# Properties predicted by machine learning for possibly hypothetical materials (not simulated directly)

orthorhombic LaGaIn2 [Pnma, No. 62] / ML-r2SCAN / interband ε2 (0.5 eV): 62
monoclinic YZn11Si [C2/m, No. 12] / ML-r2SCAN / interband ε2 (0.5 eV): 75
orthorhombic Ba3Pd3Au8 [Immm, No. 71] / ML-r2SCAN / interband ε2 (0.5 eV): 37.4
Ga2RuW3 [Fd-3m] / ML-r2SCAN / interband ε2 (0.5 eV): 57
AlIrBe2 [Pmmn] / ML-r2SCAN / interband ε2 (0.5 eV): 31.7
monoclinic Br3Ni7Te4 [C2/m, No. 12] / ML-r2SCAN / interband ε2 (0.5 eV): 39.6
tetragonal Ca3Ge6Pd2Pt [P4_2/mmc, No. 131] / ML-r2SCAN / interband ε2 (0.5 eV): 66
tetragonal Y5Mg4Cu [P4/mmm, No. 123] / ML-r2SCAN / interband ε2 (0.5 eV): 55
tetragonal Sr2Ru3Ga4Ge [P-4m2, No. 115] / ML-r2SCAN / interband ε2 (0.5 eV): 59
rhombohedral Hf2Zr3Pt3 [R-3c, No. 167] / ML-r2SCAN / interband ε2 (0.5 eV): 57
monoclinic Co3Ni5 [P2/m, No. 10] / ML-r2SCAN / interband ε2 (0.5 eV): 73
orthorhombic Ta2Ni3In3 [Pmmm, No. 47] / ML-r2SCAN / interband ε2 (0.5 eV): 55
trigonal CrMnIrGa [P312, No. 149] / ML-r2SCAN / interband ε2 (0.5 eV): 26.2
hexagonal Mn4Al5In4NiSn14 [P-6m2, No. 187] / ML-r2SCAN / interband ε2 (0.5 eV): 136
triclinic Sc2Zr5ZnB2 [P-1, No. 2] / ML-r2SCAN / interband ε2 (0.5 eV): 72
monoclinic Ba2Au6InGa [C2/m, No. 12] / ML-r2SCAN / interband ε2 (0.5 eV): 70